ML estimates for possibly hypothetical materials (not first-principles results).

[ML-HSEsol] monoclinic CaMoP2O8 (space group No. 12): magnetic moment = 0.000 μ_B/atom
[ML-r2SCAN] tetragonal In2Ag6Cu (space group No. 136): absorptive part of the interband relative permittivity at 3 eV = 6.28
[ML-r2SCAN] tetragonal Al2RuMn (space group No. 123): stiffness coefficient c13 = 104 GPa
[ML-r2SCAN with HSE06 band edges] orthorhombic Mo2GaAgO8 (space group No. 35), nitrogen at the oxygen position, under the most favorable growth conditions for the defect (remark: further charges may be stable): ΔEf(q = +1) with the Fermi energy at the VBM = 3.95 eV